Estimates from a network trained on simulations.

CaIn2O4 [Fd-3m, #227], La incorporated on the Ca sublattice (La_Ca), under the most favorable growth conditions for the defect
functional: ML-r²SCAN with HSE06 band edges
remark: further charges may be stable
formation energy with Fermi level in mid gap: -0.9 eV

AgBS2 [I-42d, #122], I incorporated on the S sublattice (I_S)
functional: an ML model of the study of a defect (r²SCAN, against HSE06's band edges)
remark: further charges may be stable
defect's formation energy in mid-gap, under the growth that favours it: 3.4 eV

Mg7MnScGa8Al7O32 [P1], Al vacancy, in the growth that favours it most
functional: ML-r²SCAN with HSE06 band edges
remark: further charges may be stable
formation energy with Fermi level in mid gap: 1.3 eV

Ge4TeSe3 [Pmn21, #31], H at an interstitial site (H_i)
functional: an ML model of the study of a defect (r²SCAN+rVV10, against HSE06's band edges)
remark: further charges may be stable
defect's formation energy in mid-gap, under the growth that favours it: 1.5 eV

CaAl4O7 [Pmn21, #31], vacancy on the Ca sublattice (V_Ca), under the most favorable growth conditions for the defect
functional: ML-r²SCAN with HSE06 band edges
remark: further charges may be stable
formation energy with Fermi level in mid gap: 2.1 eV

Ta2H12PdC8O10 [C2/c, #15], N incorporated on the O sublattice (N_O), under the most favorable growth conditions for the defect
functional: ML-r²SCAN with HSE06 band edges
remark: further charges may be stable
formation energy with Fermi level in mid gap: 2.8 eV

alpha-HfW2O8, Cu at an interstitial site (Cu_i), under the most favorable growth conditions for the defect
functional: ML-r²SCAN with HSE06 band edges
remark: further charges may be stable
formation energy with Fermi level in mid gap: 0.2 eV

YPO4 [I41/amd, #141], Y self-interstitial (Y_i), under the most favorable growth conditions for the defect
functional: ML-r²SCAN with HSE06 band edges
remark: further charges may be stable
formation energy with Fermi level in mid gap: 6.1 eV

ScGa7N8 [Cm], Mg on Sc's site, in the growth that favours it most
functional: ML-r²SCAN with HSE06 band edges
remark: further charges may be stable
formation energy with Fermi level in mid gap: 0.0 eV

BiGaO3 [P63/m], interstitial Bi
functional: an ML model of the study of a defect (r²SCAN, against HSE06's band edges)
remark: further charges may be stable
defect's formation energy in mid-gap, under the growth that favours it: 2.7 eV

BaZn(CO3)F2 [P63/m], S on F's site, in the growth that favours it most
functional: ML-r²SCAN with HSE06 band edges
remark: further charges may be stable
formation energy with Fermi level in mid gap: 2.5 eV

BaLa2ZnS5 [I4/mcm, #140], K incorporated on the Ba sublattice (K_Ba), under the most favorable growth conditions for the defect
functional: ML-r²SCAN with HSE06 band edges
remark: further charges may be stable
formation energy with Fermi level in mid gap: 0.0 eV

CaAs2O6 [P-31m, #162], C incorporated on the As sublattice (C_As), under the most favorable growth conditions for the defect
functional: ML-r²SCAN with HSE06 band edges
remark: further charges may be stable
formation energy with Fermi level in mid gap: 3.3 eV

HfZrO4 [Cmmm], In on O's site, in the growth that favours it most
functional: ML-r²SCAN with HSE06 band edges
remark: further charges may be stable
formation energy with Fermi level in mid gap: 2.6 eV

LiSr2LaTe4 [P2/m, #10], Sr on the Li site (Sr_Li), under the most favorable growth conditions for the defect
functional: ML-r²SCAN+rVV10 with HSE06 band edges
remark: further charges may be stable
formation energy with Fermi level in mid gap: -0.8 eV

LaBiSbO6 [P2/c, #13], F incorporated on the O sublattice (F_O), under the most favorable growth conditions for the defect
functional: ML-r²SCAN with HSE06 band edges
remark: further charges may be stable
formation energy with Fermi level in mid gap: 0.2 eV